rubidium iridium telluride RbIrTe2 (P-3m1) by ML-r²SCAN+rVV10 -> bulk modulus 52 GPa
ordered Mg0.2Zn0.8O (I-4m2) by ML-DFT-r2SCAN -> bulk modulus 144 GPa
Ag2SO4 (I-42m) by ML-DFT-r2SCAN -> bulk modulus 50.1 GPa
cesium mercury chloride Cs2HgCl4 (I4/mmm) by ML-DFT-r2SCAN -> bulk modulus 18.5 GPa